Calculated results with some random noise added

* 4H-carborundum, pair made of chlorine at the carbon position and a vacancy on the carbon sublattice (Cl_{C}–V_{C}): approximate HSE (remark: Cl_C–v_C(+4) may not be converged) association energy (isolated defects minus complex) for Cl_{C}[3+] + V_{C}[1+] → (Cl_{C}–V_{C})[4+] -0.51 eV
* cubic diamond (carbon), substitutional aluminum dopant (Al_{C}): approximate HSE acceptor level (0/1-) above Ev 1.1 eV
* monoclinic hafnium dioxide in P21/c, pair made of magnesium at the hafnium position and strontium at the hafnium position (Mg_{Hf}–Sr_{Hf}): approximate HSE (remark: the host may rearrange around Mg_Hf–Sr_Hf(0); the host may rearrange around Mg_Hf–Sr_Hf(-2)) transition level (0/2-) above Ev 1.43 eV